Surrogate-model predictions

Q: What does ML-r2SCAN+rVV10 give for the WN (0001)/CuGaO<sub>2</sub> (01-12) interface (remark: this method failed a lab check: work of separation)?
A: The ideal work of separation (W<sub>sep</sub>) is 2.5 J m⁻².

Task: estimate the ML-r2SCAN+rVV10 result for Pm-3m TiIr3(111) on Fd-3m LaRh2(111).
Answer: ideal work of separation (W<sub>sep</sub>) 3.8 J m⁻²

Task: estimate the ML-r2SCAN+rVV10 result for the Zr<sub>5</sub>Al<sub>3</sub>C (10-10)/PrPt<sub>2</sub> (100) interface.
Answer: ideal work of separation (W<sub>sep</sub>) 3.37 J m⁻²

Q: What does ML-r2SCAN+rVV10 give for the Fe<sub>3</sub>Al (100)/ScB<sub>2</sub> (11-20) interface?
A: The ideal work of separation (W<sub>sep</sub>) is 4.36 J m⁻².

Task: estimate the ML-r2SCAN+rVV10 result for the LaCuO<sub>3</sub> (11-20)/Ti<sub>3</sub>SiC<sub>2</sub> (0001) interface.
Answer: ideal work of separation (W<sub>sep</sub>) 7.57 J m⁻²

Q: What does ML-r2SCAN+rVV10 give for Fm-3m Ni(110) on P-6m2 WC(10-11)?
A: The ideal work of separation (W<sub>sep</sub>) is 4.3 J m⁻².

Task: estimate the ML-r2SCAN+rVV10 result for Ca(111) on O-ended PdCoO2(0001) (delafossite structure) (remark: this method has passed no lab check, and failed one on pairs that react).
Answer: separation work 5.27 J m⁻²

Task: estimate the ML-r2SCAN+rVV10 result for the Ti<sub>5</sub>Si<sub>3</sub> (10-10)/RbErO<sub>2</sub> (10-14) interface (remark: this method failed a lab check: work of separation).
Answer: ideal work of separation (W<sub>sep</sub>) 1.67 J m⁻²

Task: estimate the ML-r2SCAN+rVV10 result for P-3m1 ZrSe2(0001) on P63/m Si3N4(0001).
Answer: ideal work of separation (W<sub>sep</sub>) 0.49 J m⁻²

Q: What does ML-r2SCAN+rVV10 give for the HfRu (111)/NiTiO<sub>3</sub> (0001) interface (remark: this method failed a lab check: work of separation)?
A: The ideal work of separation (W<sub>sep</sub>) is 2.42 J m⁻².

Q: What does ML-r2SCAN+rVV10 give for the Zn (0001)/Co<sub>2</sub>MnGe (110) interface?
A: The ideal work of separation (W<sub>sep</sub>) is 2.55 J m⁻².

Task: estimate the ML-r2SCAN+rVV10 result for Ni(001) on Al-ended Ti2AlN(0001) (211 MAX structure) (remark: this method has passed no lab check, and failed one on pairs that react).
Answer: separation work 4.83 J m⁻²